Formula  Symmetry  Case  Functional  Remark  Result
TiGeO4  Cmmm  F on O's site, in the growth that favours it most  ML-r²SCAN with HSE06 band edges  further charges may be stable  ΔE_f(q = 0) with the Fermi energy at the VBM 0.3 eV
C10H26Co3N4O20P4  P-1  -  ML-r²SCAN+U  -  lowest energy among non-FM spin configurations, referenced to FM -1 meV per magnetic atom
O6 Ra1 Si2 Sr1  P21/c  -  ML-r2SCAN meta-GGA  -  reflectivity below the band gap 0.065
Co3 F12 Mn1  C2/c  -  ML-r²SCAN+U  -  highest LO phonon frequency at Γ 703 cm⁻¹
NbH24C19N3Cl4O3  C2  -  ML-HSE06 hybrid DFT  -  predicted smallest direct gap 3.1 eV
SrAlTi5O2N7  P1  -  ML-r2SCAN meta-GGA  -  r²SCAN energy gap without spin-orbit interaction 1.6 eV
Au2 Mo1 Nb3  P4/mmm  -  ML-r2SCAN meta-GGA  -  θ_CW 173 K
Ga5 Lu3 Sc6 Zr10  I4/mmm  -  ML-r2SCAN meta-GGA  -  B/G 1.9
Bi1 Ca4 P2  R-3m  -  ML-r²SCAN+rVV10  -  v_t 2.3 km/s
As16 Ga31 Mo1 Se1 Te31  Pm  -  ML-r²SCAN+rVV10  -  V/N 28 Å3/atom
Mo7 O32 Te1 Zr4  P1  -  ML-HSE06 hybrid DFT  -  electronic polarizability α_e 50 Å³ per formula unit
Bi1 H1 S4 Sc1 V1  P21/c  -  ML-r²SCAN+rVV10  -  energy difference between the first and second conduction bands 0.1 eV
O6 P2 Tl1(100) slab  P-1  from the bulk band edges  ML-HSE06 hybrid DFT  -  E_vac − E_CBM 5.3 eV
LiCrGeTe3  P21/m  -  ML-r²SCAN+rVV10  -  magnetic polarization J 0.21 T
Al3 La2 Sn1 Zn4  P-4m2  -  ML-r2SCAN meta-GGA  -  total solar absorptance of an opaque surface 38 %
Ba2Pd6CuAl  C2/m  -  ML-r2SCAN meta-GGA  -  imaginary dielectric function ε_2 (interband only) at 3 eV 11
Be6 Ni6 Rh3 Tc2 V6  Pmn21  -  ML-r2SCAN meta-GGA  -  imaginary dielectric function ε_2 (interband only) at 5 eV 9
Bi1 Eu1 Li4  I4/mmm  -  ML-r2SCAN meta-GGA  -  magnitude of the spin polarization at the Fermi level 60 %
Bi3 P1 Y4  Cmmm  -  ML-r²SCAN+rVV10  -  speed of longitudinal sound waves 4.1 km/s
Cu1 Hf2 In1  I4/mmm  -  ML-r2SCAN meta-GGA  -  maximum phonon wavenumber 186 cm⁻¹
Al2 Au7 Ba2 Sr1  P4mm  -  ML-r2SCAN meta-GGA  -  ε″(633 nm) 13
K4 Nb2 O7  P-3m1  -  ML-r²SCAN+rVV10  -  in-plane (ab) hole effective mass 2.6 m_0
Lu1 Mn1 O4 Pr1  P21  -  ML-r²SCAN+U shifted to the HSE06 gap  -  n(589 nm) 2.1
RbBS3  P21/c  Br on S's site  ML-HSE06 hybrid DFT  further charges may be stable  donor ionization energy (0/+1) 2.1 eV
Cu3Mg(OH)6Cl2  P21  -  ML-r²SCAN+U  -  maximum spin moment within an atomic sphere 0.7 μB
TlErSe2  R-3m  -  ML-r²SCAN+rVV10  -  energy difference between the first and second conduction bands 0.3 eV
calcium titanate (CaTiO3)  P4mm  300 K  ML-r2SCAN meta-GGA  -  lattice contribution to the thermal diffusivity 1.6 mm²/s
Al3 F10 In3 O12 Si4  R-3  -  ML-r²SCAN shifted to the HSE06 gap  -  Abbe number (ν_d) 77
Au1 Co2 Fe1  Fm-3m  -  ML-r2SCAN meta-GGA  -  average sound velocity 2.6 km/s
Ag1 K3 O2  R-3m  -  ML-r2SCAN meta-GGA  -  r²SCAN energy gap without spin-orbit interaction 2.1 eV
Ag1 Ga1 O1 Te1  Cc  -  ML-r²SCAN+rVV10  -  density of states effective mass for electrons 0.14 m_0
Ba2MgWO6(100)/RuAs2(101) heterointerface  -  -  ML-r²SCAN+rVV10 with HSE06 band edges  -  conduction-band edge of Ba2MgWO6 above that of RuAs2 0.7 eV